Machine-learning estimates (not first-principles results)

compound	symmetry	system	theory	result
ZnP2	Pna21	-	ML-r2SCAN+rVV10	isotropic average of the lattice thermal conductivity tensor at 300 K without isotopic disorder (phonon Boltzmann equation, r2SCAN meta-GGA) 21.2 W m-1 K-1
PoSeTe	P2_12_12_1, No. 19	at T = 300 K	ML-r2SCAN+rVV10	kL (no isotope scattering) 1.12 W m-1 K-1
calcium magnesium cadmium sulfide (CaMgCd2S4)	Pc, No. 7	at T = 300 K	ML-r2SCAN+rVV10	kL (no isotope scattering) 2.88 W m-1 K-1
indium sulfide (In7S8)	Cm, No. 8	at T = 300 K	ML-r2SCAN+rVV10	kL (no isotope scattering) 0.74 W m-1 K-1
PS5	Cmcm, No. 63	at T = 300 K	ML-r2SCAN+rVV10	kL (no isotope scattering) 2.30 W m-1 K-1
intermetallic CsRb2Ga9	I-4m2, No. 119	-	ML-r²SCAN	isotropic average of the lattice thermal conductivity tensor at 300 K without isotopic disorder (phonon Boltzmann equation, r2SCAN meta-GGA) 1.16 W m-1 K-1
As3LiO8	P2/c, No. 13	at T = 300 K	ML-r²SCAN	kL (no isotope scattering) 11.1 W m-1 K-1
BiGaO6Te	P-31c, No. 163	at T = 300 K	ML-r²SCAN	kL (no isotope scattering) 5.1 W m-1 K-1
AsB2N	I-42d, No. 122	-	ML-r2SCAN+rVV10	isotropic average of the lattice thermal conductivity tensor at 300 K without isotopic disorder (phonon Boltzmann equation, r2SCAN meta-GGA) 179 W m-1 K-1
zinc gallium tin phosphide (ZnGa2SnP4)	Pmn2_1, No. 31	-	ML-r2SCAN+rVV10	isotropic average of the lattice thermal conductivity tensor at 300 K without isotopic disorder (phonon Boltzmann equation, r2SCAN meta-GGA) 53 W m-1 K-1
O22Ti2V5W2Zn	Pmc2_1, No. 26	at T = 300 K	ML-r²SCAN	kL (no isotope scattering) 1.86 W m-1 K-1
strontium gallium telluride (SrGa2Te4)	I422, No. 97	at T = 300 K	ML-r2SCAN+rVV10	kL (no isotope scattering) 1.73 W m-1 K-1
Ge3Mg2Ni6O16Ti	Pnma, No. 62	-	ML-r²SCAN	isotropic average of the lattice thermal conductivity tensor at 300 K without isotopic disorder (phonon Boltzmann equation, r2SCAN meta-GGA) 10.7 W m-1 K-1
BaLa3Li3Se9Sr2	P1, No. 1	at T = 300 K	ML-r2SCAN+rVV10	kL (no isotope scattering) 1.71 W m-1 K-1
F2HfO4Y2	P3, No. 143	at T = 300 K	ML-r²SCAN	kL (no isotope scattering) 3.24 W m-1 K-1
potassium silver niobium sulfide (K2AgNbS4)	Fddd, No. 70	-	ML-r2SCAN+rVV10	isotropic average of the lattice thermal conductivity tensor at 300 K without isotopic disorder (phonon Boltzmann equation, r2SCAN meta-GGA) 0.49 W m-1 K-1